Estimates for ideal, clean interfaces

* Fd-3m Ca2Ta2O7(110) on C2221 Y3TaO7(100): ML-r²SCAN+rVV10 work of separation 2.71 J/m²
* Im-3m W(100) on Im-3m Fe(100): ML-r²SCAN+rVV10 work of separation 4.63 J/m²